Estimated by a model fitted to DFT

* Fd-3m LiZn(100) on P4/mmm SrNb4O6(001): estimated r2SCAN+rVV10 work per unit area to separate the interface into two free surfaces 1.54 J/m2
* F-43m GaN(111)A/P6₃/mmc WS₂(0001) interface: estimated r2SCAN+rVV10 work per unit area to separate the interface into two free surfaces 0.59 J/m2
* I4/mmm In(001)/I4₁/a CaMoO₄(001) interface: estimated r2SCAN+rVV10 (remark: this method failed a lab check: work of separation) work per unit area to separate the interface into two free surfaces 0.4 J/m2
* I-42d AgAlS2(101) on R-3m NaInSe2(10-14): estimated r2SCAN+rVV10 work per unit area to separate the interface into two free surfaces 0.4 J/m2
* Fm-3m PmPo(100)/C2/m Ga₄GeO₈(201) interface: estimated r2SCAN+rVV10 (remark: this method failed a lab check: work of separation) work per unit area to separate the interface into two free surfaces 1.38 J/m2
* Pt₃Sn(111)/RhSi(110) (FeSi structure): estimated r2SCAN+rVV10 (remark: this method has passed no lab check, and failed one on pairs that react) reversible work per unit area to separate the interface into two free surfaces 2.92 J/m2
* Pm-3m Pd₃Sn(100)/P-3m1 Sm₂O₂Se(01-11) interface: estimated r2SCAN+rVV10 (remark: this method failed a lab check: work of separation) work per unit area to separate the interface into two free surfaces 1.45 J/m2
* Fm-3m LaH2(110) on Pm-3m BaSnO3(100): estimated r2SCAN+rVV10 (remark: this method failed a lab check: work of separation) work per unit area to separate the interface into two free surfaces 2.8 J/m2